Properties predicted by machine learning for known or invented materials.

At the ML-r2SCAN+U level, MgInMoF6 in P-31c (300 K) shows a percentage contribution of four-phonon processes to the scattering of heat-carrying phonons of 25.2.
At the ML-DFT-r2SCAN level, rhombohedral scandium fluoride in R-3c (300 K) shows a 90% quantile of the κL-weighted phonon frequency distribution of 380 1/cm.
According to ML-DFT-HSE06, BaTiV2O8 in C2/m has a below-gap reflectance of 0.105.
According to ML-DFT-r2SCAN, Sr2Ga2Ge2O9 in Pbcn has an electron density-of-states effective mass of 0.39 mₑ.
At the ML-r2SCAN shifted to the HSE06 gap level, TlRuF5 in C2/c shows a long-wavelength index of refraction of 1.81.
At the ML-DFT-r2SCAN level, a neutral B vacancy in BeSiB2 in I41/amd (B-rich) shows a defect formation energy without geometry optimisation of 2.82 eV.
According to ML-DFT-r2SCAN, YZr5Sn6 in Cmmm has a resistivity–mean free path product along the best axis of 21.1 ×10⁻¹⁶ Ω m².
At the ML-DFT-r2SCAN level, Mg2Al2CdO6 in I4/m shows a phonon contribution to the Helmholtz free energy (T = 600 K) of -18 meV atom⁻¹.
According to ML-DFT-r2SCAN, Sc5CoCu4 in P4/mmm has a maximum phonon gap of 2 1/cm.
At the ML-r2SCAN+rVV10 level, TaO2F in P212121 (at 300 K) shows a constant-volume heat capacity of 2.39 MJ/(m³ K).
According to ML-r2SCAN with HSE06's shift, melt-quenched amorphous SnO2-Al2O3-In2O3-Ga2O3 (23.4 mol% Al2O3, 15.3 mol% In2O3 and 7.3 mol% Ga2O3, balance SnO2) (remark: a learned potential made the glass; this method failed a lab check) has a n(633 nm) of 1.945.
At the ML-DFT-r2SCAN level, AuRuGaAl in F-43m shows a real part of the dielectric function at 633 nm of -0.5.